Surrogate-model predictions for possibly hypothetical materials (not first-principles results)

Calculations on the (100) surface plane of CaRhIn₂ intermetallic [Pnma, orthorhombic] with ML-r²SCAN yield a surface energy γ of 0.95 J/m2.
Calculations on the (123) surface plane of NbCu₂Pb₁₅In₂ intermetallic [C2/m, monoclinic] with ML-r²SCAN yield a surface energy γ of 0.36 J/m2.
Calculations on the (112̄1) surface plane of ZrNb₃ intermetallic [P6₃/mmc, hexagonal] with ML-r²SCAN yield a surface energy γ of 2.11 J/m2.
With ML-r2SCAN+rVV10, we obtain for the (001) surface of SrAg2GeS4 [I222] a surface energy γ of 0.48 J/m2.
Calculations on the (11-20) surface of KY2Zr3N6 [P-3m1] with ML-r2SCAN+rVV10 yield a surface energy γ of 1.77 J/m2.
With ML-r²SCAN, we obtain for the (201) surface plane of Rb₃W₂Sn₂N₈ (rubidium tungsten tin nitride) [P4̄m2, tetragonal] a surface energy γ of 0.82 J/m2.
Calculations on the (10-10) surface of CaYCuSe3 [P63cm] with ML-r²SCAN yield a surface energy γ of 0.55 J/m2.
Calculations on the (100) surface plane of BaCoInGe₂ (barium cobalt indium germanide) [I4mm, tetragonal] with ML-r²SCAN yield a surface energy γ of 0.68 J/m2.
Calculations on Cd₃CuNi₄S₈O₃₂(001) surface [P1̄, triclinic] with ML-r2SCAN+U yield a surface energy γ of 0.57 J/m2.
With ML-r²SCAN, we obtain for the (201̄) surface plane of SrLa₂C₆ (strontium lanthanum carbide) [P2₁, monoclinic] a surface energy γ of 0.77 J/m2.
Calculations on the (0001) surface of Lu2Ru3Co4B3 [P6/mmm] with ML-r²SCAN yield a surface energy γ of 2.42 J/m2.
With ML-r²SCAN, we obtain for GaInTi₄HfC₃(011̄2) surface [R3m, rhombohedral] a surface energy γ of 1.96 J/m2.
Calculations on Sb₂S₃(111) surface [Ia3̄, cubic] with ML-r2SCAN+rVV10 yield a surface energy γ of 0.25 J/m2.
Calculations on Li₅Si₂C₃N₅O₅(211) surface [Pnma, orthorhombic] with ML-r²SCAN yield a surface energy γ of 0.74 J/m2.
With ML-r2SCAN+rVV10, we obtain for the (001) surface of Hf2NbGeMo2O12 [P-1] a surface energy γ of 1.27 J/m2.
With ML-r2SCAN+rVV10, we obtain for the (110) surface of ZnAuPSe4 [I-4] a surface energy γ of 0.41 J/m2.